Surrogate-model predictions

According to estimated HSE06, the Fe_Al-Si_Al complex in sapphire (Al2O3) (remark: shallow levels aren't counted) has a +2/+1 charge-state transition energy above the VBM of 0.69 eV.
According to estimated HSE, a vanadium interstitial neighboring germanium substituting for gallium in β-Ga2O3 (No. 12) (remark: shallow levels aren't counted) has a transition level ε(4+/3+) measured from the VBM of 1.67 eV.
At the ML-predicted HSE06 level, Be at a site normally held by Hf next to Cr at an interstitial site in monoclinic HfO2 (P21/c) (remark: shallow levels aren't counted) shows a position of the +1/0 level above the VBM of 2.81 eV.
According to ML-predicted HSE06, Ba substituting for Zr next to a H_i interstitial in monoclinic ZrO2 (remark: shallow levels aren't counted) has a (+2/+1) level measured from the valence band maximum of 0.52 eV.